# Predictions of a model fitted to DFT for real and hypothetical materials (not calculations)

K2MgH4(001) (I4/mmm) on a Cu2ZnSiS4(110) (Pmn21) substrate by ML-r²SCAN+rVV10 (remark: this method failed a lab check) => W_sep 0.5 J/m2
orthorhombic MnB2MoSe8 (Cmmm) by ML-r²SCAN+U => bulk modulus B0 33 GPa
amorphous Al46Zn43Bi11 oxide by ML-r²SCAN with HSE06's shift (remark: a learned potential made the glass; this method failed a lab check) => estimated Tauc gap 3.7 eV
monoclinic barium aluminate (Cc) by ML-r²SCAN and HSE06 => static dielectric constant ε0 10
tetragonal iron titanium oxide (Fe3TiO6) (P4), 300 K by ML-r2SCAN => monoisotopic lattice thermal conductivity 7 W/mK
Nb2RhZn (Pmmm), (111) surface by ML-r2SCAN => E_surf 2.2 J/m2
monoclinic barium yttrium gallium nitride (Ba3Y2Ga2N6) (C2/c), neutral gallium-site vacancy, in the gallium-rich limit by ML-r2SCAN => formation enthalpy 4.2 eV
C(0001) (P63/mmc) on a ZnCr2O4(110) (Fd-3m) substrate, lattice match 2 by ML-r²SCAN+rVV10 (remark: this method failed a lab check) => W_sep 0.3 J/m2